Estimates, from a fitted model

Columns: ML-estimated atomic volume Ω [Å³ per atom]; ML-estimated formation enthalpy [eV per atom]; ML-estimated thermal conductivity [W/(m K)]; ML-estimated bulk modulus K [GPa]; ML-estimated melting point [kelvin]
La2ICN3 20.7 -1.38 3.02 60 1500
KZnH8Si6O4 14.86 -0.77 2.16 19.6 610
CeTa12B6 (cerium tantalum boride) 14.34 -0.52 27.5 232 2700
LiLaPH5O7 10.18 -2.09 1.41 54 900
Ga4InSb5 (gallium indium antimonide) 29.6 -0.19 8.3 54 890
Ni0.25Fe0.75CN2 11.09 0.06 6.2 104 1200
FeCuClO 15.79 -1.07 2.72 60 1100
Ce2BrO2 20.3 -3.37 2.42 69 2100
Ce2PtAl4Ge2 20.4 -0.83 10.8 92 1600
Ba2V3HS9 21.6 -1.31 0.82 34.9 1200
Cd2Cu3P6O20 11.53 -2.08 2.88 80 1300
K3ClPd 35.5 -0.89 0.99 14.2 720
MnNbAs (manganese niobium arsenide) 15.21 -0.53 10.3 145 1700
TaP6Rh6 (P6/mmm) 13.80 -0.73 7.9 214 1700
RbMg4As3 (rubidium magnesium arsenide) (R-3m) 25.7 -0.78 2.91 33.0 1500
Tl6Ag2Te3I18Br2 38.9 -0.38 0.257 15.6 600